Compound & Space group & Case & Theory & Remark & Transition level above valence band (+1/0) [eV] \\
\hline
Ge2Se5 & P41212 & Se on Ge's site & ML-HSE06 & further charges may be stable & 0.55 \\
Al$_2$Mg$_2$Se$_5$ & P$\bar{3}$m1, No. 164 & Mn at the Mg position (MnMg) & ML-HSE06 & further charges may be stable & 0.28 \\